Estimates for ideal, clean interfaces

crystal; method; remark; work of separation [J/m²]
NaBr (100) with a Bi (01-12) overlayer; ML-predicted r2SCAN+rVV10; this method failed a lab check: work of separation; 0.2
Zr (10-10) with a Ta (100) overlayer; ML-predicted r2SCAN+rVV10; -; 4.12
BiCuS2 (001) with a Mo2N (001) overlayer; ML-predicted r2SCAN+rVV10; this method failed a lab check: work of separation; 1.67
RuAl (110) with an Al (111) overlayer; ML-predicted r2SCAN+rVV10; -; 4.32
HfIr3 (111) with a TbAs (100) overlayer; ML-predicted r2SCAN+rVV10; -; 2.79
GdTaO4 (001) with a Cr5B3 (001) overlayer; ML-predicted r2SCAN+rVV10; this method failed a lab check: work of separation; 2.89
KO (111) with a CuAu3 (100) overlayer; ML-predicted r2SCAN+rVV10; this method failed a lab check: work of separation; 0.59
KF (100) with a ZrC (100) overlayer; ML-predicted r2SCAN+rVV10; this method failed a lab check: work of separation; 0.4
Pt (111) with a Co2B (211) overlayer; ML-predicted r2SCAN+rVV10; -; 4.78
P6/mmm NbB2(0001) on I4/mcm Cr5B3(101); ML-predicted r2SCAN+rVV10; -; 5.76
Zr3AlN (010) with a TaSb2 (001) overlayer; ML-predicted r2SCAN+rVV10; -; 3.34
V3B2 (201) with a Hf3Al3C5 (0001) overlayer; ML-predicted r2SCAN+rVV10; -; 3.37
Mg2Ge (110) with a SiC (110) (F-43m) overlayer; ML-predicted r2SCAN+rVV10; -; 2.27
SrHCl (001) with a SrS2 (112) overlayer; ML-predicted r2SCAN+rVV10; -; 0.32
R-3m CuInO2(01-12) on I41/amd ScVO4(100); ML-predicted r2SCAN+rVV10; -; 1.05
Ru5Si3 (110) with a Pt (110) overlayer; ML-predicted r2SCAN+rVV10; -; 5.12
Ti5Al2C3 (0001) with a VTc (100) overlayer; ML-predicted r2SCAN+rVV10; -; 4.86
In2O3 (110) with a NiB (010) overlayer; ML-predicted r2SCAN+rVV10; this method failed a lab check: work of separation; 1.36
P-3m1 Nd2O2Se(0001) on I-42d SiO2(001); ML-predicted r2SCAN+rVV10; -; 2.27
LiO (10-10) with a TaB (010) overlayer; ML-predicted r2SCAN+rVV10; this method failed a lab check: work of separation; 5.62
BaCu4S3 (021) with a Cu2HgSiTe4 (110) overlayer; ML-predicted r2SCAN+rVV10; -; 0.65
Fm-3m Ir2P(100) on P-3m1 La2O3(0001); ML-predicted r2SCAN+rVV10; this method failed a lab check: work of separation; 1.56
SrHg (110) with a CrO2 (101) overlayer; ML-predicted r2SCAN+rVV10; -; 2.46
P63/mmc Al5C3N(0001) on P-3m1 CaCd2As2(0001); ML-predicted r2SCAN+rVV10; -; 0.59
B6O (01-12) with a HfB2 (11-20) overlayer; ML-predicted r2SCAN+rVV10; this method failed a lab check: work of separation; 4.14
Li2ZrF6 (10-11) with a Nb2B3 (010) overlayer; ML-predicted r2SCAN+rVV10; this method failed a lab check: work of separation; 0.45
TiAlN2 (001) [rock salt (100)] with a Ta4N5 (001) overlayer; ML-predicted r2SCAN+rVV10; -; 2.47
Pm-3m HoHg(111) on Cmcm ZrSi(010); ML-predicted r2SCAN+rVV10; -; 2.34
TiTe2 (0001) with a HoMg (100) overlayer; ML-predicted r2SCAN+rVV10; -; 1.89
Li2Te (111) with a Pr2O2S (0001) overlayer; ML-predicted r2SCAN+rVV10; -; 0.57
I4/mcm Ta2Ni(110) on Fm-3m PbF2(111); ML-predicted r2SCAN+rVV10; this method failed a lab check: work of separation; 2.41
CoCr2O4 (110) with a Ti2C (110) overlayer; ML-predicted r2SCAN+rVV10; this method failed a lab check: work of separation; 5.03